Estimates for ideal, clean interfaces

Pmn21 Ag3PS4(100) on Fm-3m CaSe(100) by surrogate r2SCAN+rVV10 → W_sep 0.57 J/m2